Rough figures, taken from calculations and perturbed at random

approximate HSE06 hybrid DFT predicts that the (Lu_Hf + Cu_i) complex in baddeleyite-type HfO2 has a pair binding energy (positive means attraction) for (Lu_Hf-Cu_i)⁰ formed from Lu_Hf⁻ + Cu_i⁺ of 0.41 eV.
approximate HSE06 hybrid DFT gives C on O's site next to Ti on Al's site in α-Al2O3 [R-3c] (remark: C_O–Ti_Al(+4) may not be converged) a (4+/3+) level relative to the valence band maximum of 1.78 eV.
approximate HSE06 hybrid DFT predicts that the (Hf_Ga + V_Ga) complex in monoclinic Ga2O3 (remark: the host may rearrange around Hf_Ga–v_Ga(+1); Hf_Ga–v_Ga can rearrange into a lower defect; v_Ga can rearrange into a lower defect) has a pair binding energy (positive means attraction) for (Hf_Ga-V_Ga)⁺ formed from Hf_Ga⁺ + V_Ga⁰ of -0.02 eV.
approximate HSE06 hybrid DFT predicts that B on Si's site next to Sc on Si's site in 4H-SiC [P63mc] has a (−/2−) level relative to the valence band maximum of 1.25 eV.
approximate HSE06 hybrid DFT gives the (In_Ga + Li_i) complex in wurtzite GaN a pair binding energy (positive means attraction) for Fermi level in the middle of the gap of 0.18 eV.
approximate HSE06 hybrid DFT gives the (Ga_Zr + Ge_Zr) complex in monoclinic O2Zr [P21/c, No. 14] an acceptor ionization energy (0/−) of 0.19 eV.
approximate HSE06 hybrid DFT predicts that oxygen interstitial migration in bulk 2H-Se2W (charge state 0) has an E_mig within the (0 0 1) plane of 1.57 eV.
approximate HSE06 hybrid DFT predicts that iron interstitial migration in wurtzite AlN (charge state +2) (remark: At the highest saddle the closed shell isn't the lowest electronic state; If the spin changes on the way, to 4 unpaired electrons, the barrier in r2SCAN could be as low as 1.30 eV; In HSE06 the form with 4 unpaired electrons is 0.10 eV lower, and its own barrier is 1.11 eV; If the spin changes on the way, to 2 unpaired electrons, the barrier in r2SCAN in the smaller cell could be as low as 1.97 eV) has an E_mig within the (0 0 1) plane of 2.95 eV.
approximate HSE06 hybrid DFT predicts that the (F_i + H_i) complex in c-In2O3 (remark: F_i can rearrange into a lower defect) has a pair binding energy (positive means attraction) for (F_i-H_i)⁰ formed from F_i⁻ + H_i⁺ of 1.34 eV.
approximate HSE06 hybrid DFT predicts that the (F_i + F_i) complex in GaInO4Zn [P2/m, No. 10] (an ordered alloy) (remark: F_i can rearrange into a lower defect) has a pair binding energy (positive means attraction) for (F_i-F_i)²⁻ formed from F_i⁻ + F_i⁻ of 0.27 eV.
approximate HSE06 hybrid DFT gives the (C_Si + Mg_Si) complex in beta-N4Si3 a pair binding energy (positive means attraction) for Fermi level in the middle of the gap of 0.58 eV.
approximate HSE06 hybrid DFT gives the (V_Mo + H_i) complex in 2H-MoS2 [P63/mmc, No. 194] an acceptor ionization energy (0/−) of 0.33 eV.
approximate HSE06 hybrid DFT predicts that the (Ga_Ge + Ga_Ge) complex in rutile GeO2 [P42/mnm, No. 136] has a pair binding energy (positive means attraction) for (Ga_Ge-Ga_Ge)²⁻ formed from Ga_Ge⁻ + Ga_Ge⁻ of -0.24 eV.
approximate HSE06 hybrid DFT predicts that the (Al_Si + Fe_i) complex in diamond cubic Si [Fd-3m, No. 227] has a pair binding energy (positive means attraction) for neutral defects of 1 eV.
approximate HSE06 hybrid DFT gives the (Al_Zr + N_O) complex in ordered Hf0.5Zr0.5O2 [Pc, No. 7] (an ordered alloy) a (+/−) level relative to the valence band maximum of 2.53 eV.